At the ML-r²SCAN+U and HSE06 level, Mg5Mn3O12F in No. 176 shows a static dielectric constant of 8.2.
At the ML-r²SCAN+rVV10 level, Sn0.59Ge0.33Zr0.08O2 glass (remark: a learned potential made the glass) shows a density of 5.74 g/cm³.
At the ML model of the study of a defect (r²SCAN, against HSE06's band edges) level, substitutional Zr on the Nb site (Zr_Nb) in GeNb2O6 in No. 15 (remark: further charges may be stable) shows a defect's formation energy in mid-gap, under the growth that favours it of 0.34 eV.
At the ML-DFT-r2SCAN level, dilute-limit Ru incorporation in Cr in No. 229 shows a heat of solution from its element of 0.41 eV.